# Machine-learning estimates for materials that may not exist (not first-principles results)

crystal	functional	remark	W_sep [J/m²]
Re(0001) on ZnO(11−20) (wurtzite structure)	ML-r²SCAN+rVV10	this method failed a lab check	1.87
Zn(0001)/Ti2N(101)	ML-r²SCAN+rVV10	this method failed a lab check	2.59